Machine-learning estimates, not calculations

We ran estimated r2SCAN+rVV10 on La2O2S(01-11) on an AlGaN2(110) [wurtzite (10-10)] substrate and found that its work of separation (WoS) is 1.33 J/m^2.
When ThTe(110) on a TiSb2(110) substrate is calculated with estimated r2SCAN+rVV10, the work of separation (WoS) is 1.54 J/m^2.
We ran estimated r2SCAN+rVV10 on Th(100) on an YH2(111) substrate and found that its work of separation (WoS) is 1.56 J/m^2.
When Be2C(111) on a ScTaO4(010) substrate is calculated with estimated r2SCAN+rVV10, the work of separation (WoS) is 1.11 J/m^2.
We ran estimated r2SCAN+rVV10 on P6/mmm ThIr5(0001) on P6/mmm FeSn(0001) and found that its work of separation (WoS) is 4.94 J/m^2.
When tetragonal MoO2(001) on a SrY2O4(001) substrate is calculated with estimated r2SCAN+rVV10 (remark: this method failed a lab check: work of separation), the work of separation (WoS) is 1.9 J/m^2.
When Au(111) on a Nb3Sn(111) substrate is calculated with estimated r2SCAN+rVV10, the work of separation (WoS) is 3.32 J/m^2.
When Cu(110) on an Y2C3(110) substrate is calculated with estimated r2SCAN+rVV10, the work of separation (WoS) is 2.5 J/m^2.
When MnF2(110) on a TbVO4(100) substrate is calculated with estimated r2SCAN+rVV10, the work of separation (WoS) is 0.85 J/m^2.
When SrCN2(01-12) on a CdGeAs2(100) substrate is calculated with estimated r2SCAN+rVV10, the work of separation (WoS) is 0.59 J/m^2.
When TaB2(10-11) on a TaC(100) substrate is calculated with estimated r2SCAN+rVV10, the work of separation (WoS) is 2.25 J/m^2.
When BaMoO3(100) on a tetragonal ZrO2(100) substrate is calculated with estimated r2SCAN+rVV10 (remark: this method failed a lab check: work of separation), the work of separation (WoS) is 1.79 J/m^2.
We ran estimated r2SCAN+rVV10 on Fm-3m ZrC(100) on P-6m2 MoP(0001) and found that its work of separation (WoS) is 4.03 J/m^2.
When CaNb2O6(100) on a perovskite CaSnO3(001) substrate is calculated with estimated r2SCAN+rVV10, the work of separation (WoS) is 1.21 J/m^2.
When Pnma Co2Si(101) on Pm-3m YMg(110) is calculated with estimated r2SCAN+rVV10, the work of separation (WoS) is 3.48 J/m^2.
When Ni3Sn4(001) on a Na2Se(111) substrate is calculated with estimated r2SCAN+rVV10 (remark: this method failed a lab check: work of separation), the work of separation (WoS) is 0.42 J/m^2.
We ran estimated r2SCAN+rVV10 on HoS(100) on a Pt3Si(110) substrate and found that its work of separation (WoS) is 2.41 J/m^2.
We ran estimated r2SCAN+rVV10 on ScNi2(100) on a ZrTe2(0001) substrate and found that its work of separation (WoS) is 1.65 J/m^2.
We ran estimated r2SCAN+rVV10 on P6/mmm ThIr5(10-10) on P-6m2 ZrTe(10-11) and found that its work of separation (WoS) is 3.86 J/m^2.
We ran estimated r2SCAN+rVV10 on TiRu(111) on a VTc(111) substrate and found that its work of separation (WoS) is 7.08 J/m^2.
When BiNbO4(010) on a CaF2(110) substrate is calculated with estimated r2SCAN+rVV10, the work of separation (WoS) is 0.63 J/m^2.
When Ce(001) on SrO-ended SrTiO3(001) (cubic perovskite structure) is calculated with estimated r2SCAN+rVV10 (remark: this method failed a lab check: a work of adhesion's change between two substrates), the interfacial cleavage energy is 1.33 J/m^2.
We ran estimated r2SCAN+rVV10 on Fm-3m YB12(110) on Pm-3m ZrRu(110) and found that its work of separation (WoS) is 4.35 J/m^2.
We ran estimated r2SCAN+rVV10 on Nb(110) on B-ended NbB2(0001) (aluminium diboride structure) (remark: this method has passed no lab check, and failed one on pairs that react) and found that its interfacial cleavage energy is 6.19 J/m^2.